Values estimated by a neural network for real and hypothetical materials (not first-principles results):

When Rh(001) in contact with TiSi$_2$(111) (C54 type) is calculated with ML-r²SCAN+rVV10 (remark: this method failed a lab check), the work of separation W$_{sep}$ is 5.00 J/m2. We ran ML-r²SCAN+rVV10 on Co(0001) in contact with SiO$_2$(101) (α-cristobalite type) (remark: this method failed a lab check) and found that its work of separation W$_{sep}$ is 0.33 J/m2. We ran ML-r²SCAN+rVV10 on Sn(100) on Ti2N(101) (anti-rutile structure) (remark: this method failed a lab check) and found that its work of separation W$_{sep}$ is 2.40 J/m2. We ran ML-r²SCAN+rVV10 on CuZn(110) in contact with valentinite-structured Sb$_2$O$_3$(100) (remark: this method failed a lab check) and found that its work of separation W$_{sep}$ is 0.36 J/m2. We ran ML-r²SCAN+rVV10 on Pb(001) in contact with δ-MoN-structured MoN(0001) (remark: this method failed a lab check) and found that its work of separation W$_{sep}$ is 1.34 J/m2. When Pd(111) on LaInO3(010) (orthorhombic perovskite structure) is calculated with ML-r²SCAN+rVV10 (remark: this method failed a lab check), the work of separation W$_{sep}$ is 2.02 J/m2. When Mg(0001) in contact with Ga-terminated 211 MAX-structured Ti$_2$GaC(0001) is calculated with ML-r²SCAN+rVV10 (remark: this method failed a lab check), the work of separation W$_{sep}$ is 1.87 J/m2. When Al3Sc(111) on TaN(11−20) (ε-TaN structure) is calculated with ML-r²SCAN+rVV10 (remark: this method failed a lab check), the work of separation W$_{sep}$ is 2.20 J/m2. When Sc(0001) in contact with wolframite-structured InTaO$_4$(010) is calculated with ML-r²SCAN+rVV10 (remark: this method failed a lab check), the work of separation W$_{sep}$ is 3.71 J/m2. We ran ML-r²SCAN+rVV10 on Pt3Sn(111) on Li2O(111) (antifluorite structure) (remark: this method failed a lab check) and found that its work of separation W$_{sep}$ is 0.76 J/m2. When Al(111) in contact with Mo-terminated CuAl2-structured Mo$_2$B(001) is calculated with ML-r²SCAN+rVV10 (remark: this method failed a lab check), the work of separation W$_{sep}$ is 4.05 J/m2. We ran ML-r²SCAN+rVV10 on Nb(110) in contact with rutile-structured SnO$_2$(110) (remark: this method failed a lab check) and found that its work of separation W$_{sep}$ is 3.32 J/m2. When K(110) in contact with Si-terminated 312 MAX-structured Ti$_3$SiC$_2$(0001) is calculated with ML-r²SCAN+rVV10 (remark: this method failed a lab check), the work of separation W$_{sep}$ is 1.22 J/m2. When CuZn(110) in contact with wolframite-structured MgWO$_4$($\bar{1}$11) is calculated with ML-r²SCAN+rVV10 (remark: this method failed a lab check), the work of separation W$_{sep}$ is 0.62 J/m2. When Li(110) in contact with α-MoB-structured MoB(110) is calculated with ML-r²SCAN+rVV10 (remark: this method failed a lab check), the work of separation W$_{sep}$ is 2.36 J/m2. We ran ML-r²SCAN+rVV10 on Pb(111) in contact with rock salt-structured NaF(110) (remark: this method failed a lab check) and found that its work of separation W$_{sep}$ is 0.34 J/m2.